# Properties predicted by machine learning

PtNi3Mg3O8 (space group R-3m) / ML-r²SCAN+U and HSE06 / highest polar longitudinal optical phonon frequency 661 1/cm
BaZrLa2O6 (space group R-3) / ML-r2SCAN / highest polar longitudinal optical phonon frequency 630 1/cm
Zn3Rb2S4 (space group I-4m2) / ML-r2SCAN / highest polar longitudinal optical phonon frequency 336 1/cm
YSnF7 (space group P21/c) / ML-r2SCAN / highest polar longitudinal optical phonon frequency 652 1/cm
Al2Cd3Si3O12 garnet / ML-r2SCAN / highest polar longitudinal optical phonon frequency 991 1/cm
HgI (space group Pbcn) / ML-r²SCAN+rVV10 and r²SCAN / highest polar longitudinal optical phonon frequency 179 1/cm
W2SnO8 (space group R3m) / ML-r²SCAN and r²SCAN+rVV10 / highest polar longitudinal optical phonon frequency 1050 1/cm
ZnF2 (space group I41/amd) / ML-r2SCAN / highest polar longitudinal optical phonon frequency 523 1/cm